# ML estimates for possibly hypothetical materials (not simulated directly)

crystal  method  remark  work of separation [J/m²]
K(110) on PbWO4(101) (scheelite structure)  ML-r²SCAN+rVV10  this method failed a lab check  0.58
Au(001) on top of Si-terminated W5Si3(110)  ML-r²SCAN+rVV10  this method failed a lab check  2.50
Ta(110) on top of NbB(111)  ML-r²SCAN+rVV10  this method failed a lab check  4.97
Au(001) on Pd-ended PdCoO2(0001) (delafossite structure)  ML-r²SCAN+rVV10  this method failed a lab check  3.46
Tl(0001) on top of CaWO4(001)  ML-r²SCAN+rVV10  this method failed a lab check  0.33
Ni(001) on top of Sr-terminated SrMoO3(001)  ML-r²SCAN+rVV10  this method failed a lab check  1.63
Cu(111) on top of B-terminated TiB2(0001)  ML-r²SCAN+rVV10  this method failed a lab check  4.05
CuZn(110) on C-ended Ti3AlC(111) (antiperovskite structure)  ML-r²SCAN+rVV10  this method failed a lab check  3.33
Au(111) on top of Ti-terminated Ti2AlC(0001)  ML-r²SCAN+rVV10  this method failed a lab check  4.42
Ca(111) on NaF(110) (rock salt structure)  ML-r²SCAN+rVV10  this method failed a lab check  0.75
Sn(100) on top of TaSi2(0001)  ML-r²SCAN+rVV10  this method failed a lab check  2.03
K(110) on top of BaO(001)  ML-r²SCAN+rVV10  this method failed a lab check  0.19
K(110) on top of NaCl(001)  ML-r²SCAN+rVV10  this method failed a lab check  0.19
NiAl(110) on top of HfGeO4(001)  ML-r²SCAN+rVV10  this method failed a lab check  1.04
Ir(111) on top of TiSi-terminated Ti5Si3(0001)  ML-r²SCAN+rVV10  this method failed a lab check  5.00
CuPd(110) on top of LaPO4(001)  ML-r²SCAN+rVV10  this method failed a lab check  0.84